Estimates for ideal, clean interfaces

- MgI2 (01-11) (P-3m1)/ZnSb (010) (Pbca): ML-r²SCAN+rVV10 work of separation 0.29 J/m²
- Ni3B (011) (Pnma)/InTaO4 (110) (P2/c): ML-r²SCAN+rVV10 (remark: this method failed a lab check: work of separation) work of separation 2.02 J/m²
- NbC (110) with a Pb (111) overlayer: ML-r²SCAN+rVV10 (remark: this method has passed no lab check, and failed one on pairs that react) work of separation 1.96 J/m²
- W (110) (Im-3m)/BaTiF6 (11-20) (R-3m): ML-r²SCAN+rVV10 (remark: this method failed a lab check: work of separation) work of separation 0.52 J/m²
- MnIr (110) (P4/mmm)/Hf3Te2 (001) (I4/mmm): ML-r²SCAN+rVV10 work of separation 1.45 J/m²
- Ir2P (100) (Fm-3m)/BP (100) (F-43m): ML-r²SCAN+rVV10 (remark: this method failed a lab check: work of separation) work of separation 5.71 J/m²
- Nb (110) (Im-3m)/CsCuO (110) (Cmcm): ML-r²SCAN+rVV10 (remark: this method failed a lab check: work of separation) work of separation 0.44 J/m²
- F-43m AlSb(100) on I4/mcm Ba3TiS5(001): ML-r²SCAN+rVV10 work of separation 1.3 J/m²
- SrSi6N8 (100) (Imm2)/RbCl (100) (Fm-3m): ML-r²SCAN+rVV10 work of separation 0.85 J/m²
- NdNbO4 (22-1) (C2/c)/NaHoS2 (0001) (R-3m): ML-r²SCAN+rVV10 work of separation 0.6 J/m²
- Ir4Si5 (001) (P21/m)/Lu (0001) (P63/mmc): ML-r²SCAN+rVV10 work of separation 4.23 J/m²
- P-3m1 Sc2C(10-10) on P42/mnm TiO2(110): ML-r²SCAN+rVV10 (remark: this method failed a lab check: work of separation) work of separation 2.54 J/m²
- SiTe2 (0001) (P-3m1)/KSmS2 (10-14) (R-3m): ML-r²SCAN+rVV10 (remark: this method failed a lab check: work of separation) work of separation 0.29 J/m²
- TiO2 (100) (P42/mnm)/BeF2 (10-10) (P3121): ML-r²SCAN+rVV10 work of separation 1.46 J/m²
- Ta3AlC2 (0001) (P63/mmc)/TaSi2 (0001) (P6422): ML-r²SCAN+rVV10 work of separation 5.16 J/m²
- LaMg3 (100) (Fm-3m)/Li (100) (Im-3m): ML-r²SCAN+rVV10 work of separation 1.13 J/m²
- C2/m NbAs2(001) on P63/mmc Zr3Al3C5(0001): ML-r²SCAN+rVV10 work of separation 2.6 J/m²
- I4/mmm In(001) on I41md TaP(101): ML-r²SCAN+rVV10 work of separation 1.94 J/m²
- Ta6S (10-1) (C2/c)/TbMg (110) (Pm-3m): ML-r²SCAN+rVV10 work of separation 2.59 J/m²
- Ru (10-10) (P63/mmc)/NaHoS2 (10-14) (R-3m): ML-r²SCAN+rVV10 (remark: this method failed a lab check: work of separation) work of separation 1.85 J/m²
- Al (100) (Fm-3m)/In (101) (I4/mmm): ML-r²SCAN+rVV10 work of separation 1.3 J/m²
- Hf2Ge (112) (I4/mcm)/TmTl (111) (Pm-3m): ML-r²SCAN+rVV10 work of separation 2.95 J/m²
- I4/mcm Co2B(110) on P42/mnm MoO2(001): ML-r²SCAN+rVV10 work of separation 2.94 J/m²
- Pm-3m CoAl(110) on Ccce AuSn4(001): ML-r²SCAN+rVV10 work of separation 2.04 J/m²
- W (100) (Im-3m)/HfH2 (101) (I4/mmm): ML-r²SCAN+rVV10 work of separation 3.92 J/m²
- TiSi (210) (Pnma)/TiSi2 (001) (Cmcm): ML-r²SCAN+rVV10 work of separation 2.41 J/m²
- RbHgF3 (100) (Pm-3m)/Ba2ZrO4 (001) (I4/mmm): ML-r²SCAN+rVV10 work of separation 1.41 J/m²
- Pb (100) (Fm-3m)/BaTiO3 (100) (P4mm): ML-r²SCAN+rVV10 (remark: this method failed a lab check: work of separation) work of separation 0.63 J/m²
- Co2MnGe (110) (Fm-3m)/ZnAl2O4 (110) (Fd-3m): ML-r²SCAN+rVV10 (remark: this method failed a lab check: work of separation) work of separation 1.73 J/m²
- RbLaSe2 (10-14) (R-3m)/GaP (110) (F-43m): ML-r²SCAN+rVV10 work of separation 0.39 J/m²
- Sn (101) (I41/amd)/RbLaO2 (10-14) (R-3m): ML-r²SCAN+rVV10 (remark: this method failed a lab check: work of separation) work of separation 0.6 J/m²
- NbN (10-10) (P-6m2)/LiBr (100) (Fm-3m): ML-r²SCAN+rVV10 (remark: this method failed a lab check: work of separation) work of separation 0.26 J/m²